Estimated by a model fitted to DFT

| formula | space group | case | theory | migration barrier [eV] |
|---|---|---|---|---|
| C | Fd-3m | F migration by the vacancy mechanism, diamond-cubic, on C's site, paired with a vacancy of C, charge -1 | surrogate r²SCAN | 5.43 |
| ZnO | P63mc | Co migration by the interstitial mechanism, wurtzite, charge +3 | surrogate r²SCAN | 1.1 |